Values estimated by a neural network for materials that may not exist (not calculations):

Q: What does ML-r2SCANh give for rhombohedral Tl3Sn3ReGe2O9 [R3m, #160] (remark: without LO-TO splitting)?
A: The maximum zone-center phonon frequency (no LO-TO splitting) is 802 1/cm.

Task: estimate the ML-r²SCAN result for trigonal Li2Ge2Te3 [P-3m1, #164].
Answer: ion-clamped dielectric constant (r²SCAN) 17

Q: What does ML-r²SCAN give for a (10-10)-oriented rhombohedral Y2MgCO6 surface [R-3, #148]?
A: The γ_surf is 1.3 J m-2.

Task: estimate the ML-r2SCAN+rVV10 on a learned potential's paths result for Se_{i} migration in cubic calcium selenide [Fm-3m, #225] (path: the easiest).
Answer: activation energy for migration 0.2 eV

Task: estimate the ML-r2SCAN+rVV10 result for the CdPSe3 bilayer (remark: this method failed a lab check).
Answer: reversible work of separation per unit interface area 0.25 J m-2

Q: What does ML-r2SCAN+rVV10 give for a (1-10)-oriented triclinic Pd8IrSe15 surface [P1, #1]?
A: The work function φ is 5.3 eV.

Q: What does ML-r2SCAN+rVV10 with HSE06 band edges give for a native O interstitial (O_{i}) in triclinic Ba2GaO3 [P-1, #2] (growth conditions giving the lowest defect formation energy) (remark: further charges may be stable)?
A: The midgap formation energy is 0.5 eV.

Q: What does ML-r²SCAN give for trigonal B2ZrF6 [P-3m1, #164]?
A: The B0 is 16 GPa.

Task: estimate the ML-r²SCAN result for the (201) surface of Ga5In3 [Pbam].
Answer: work function φ 4.0 eV

Q: What does an ML model of a dielectric-dependent hybrid + spin-orbit coupling give for the BiInO3/SrZrxSn1−xO3 (x = 0.5) interface on a (001) SrHfO3 substrate (remark: this method failed a lab check)?
A: The VBO (first layer − the second layer) is 1.3 eV.

Task: estimate the ML-HSE06 + spin-orbit coupling result for the In0.3125Ga0.6875As0.3125Sb0.6875/GaSb interface on a (110) InP substrate (remark: this method failed a lab check).
Answer: CBO (second layer − the first layer) 0.2 eV

Q: What does ML-r2SCAN+rVV10 give for a neutral Ga vacancy (V_{Ga}) in tetragonal ordered AgGa0.5In0.5Te2 [I-4, #82] (Ga-rich limit)?
A: The energy of formation is 2.5 eV.